Estimates, from a fitted model

Columns: ML-estimated band gap [eV]; ML-estimated formation enthalpy [eV/atom]
GaAgSn₃S₈ | 1.9, -0.55
Sr₈Ho₃Nb₃Al₄O₂₆ | 4.1, -3.5
EuLuBi₂O₆ | 2.6, -2.5
Ca₃P₂S₈ | 3.3, -1.4
AgBiTe₁.₉₂S₀.₀₈ | 0.22, -0.19
Lu₂InPb₄Se₅Br₇ | 2.0, -1.2
In₄GeSe₇ | 1.7, -0.56
DyBi₁.₉Sb₀.₁BrO₄ | 2.3, -2.1
Ho₀.₂Sc₀.₈Cu₃Se₃ | 0.65, -0.8
Ba2BClO3 | 5.3, -3.1
Si0.36Ge0.64 | 1.0, -0.04
Li₃Sb₂ | 0.77, -0.55
Cu₀.₈₄₇₄Ag₀.₀₄₄₆Ga₅.₅₀₃Se₇.₆₀₅ | 1.9, -0.73
Mg2.94Ca0.06AsN | 1.5, -0.9
DyAgO₂ | 3.5, -2.5
Ca₀.₇₅Sr₀.₂₅S | 4.3, -2.5